Estimates, from a fitted model

The ML-estimated index n of Pb0.1773Sn0.4137Cd0.277Sr0.132F2 (room temperature) is 1.77.
The ML-estimated index n of Sr2ErNbO6 (room temperature) is 2.06.
The ML-estimated index n of NaAgC2As2 (room temperature) is 2.31.
The ML-estimated index n of Fm-3m Ba0.08Ca0.92S (room temperature) is 2.20.